NpSb2O6F2 [#12]; ML-r2SCAN+rVV10 shifted to the HSE06 gap; ideal solar cell efficiency for a 0.5 μm thick absorber with direct absorption only 3.9 %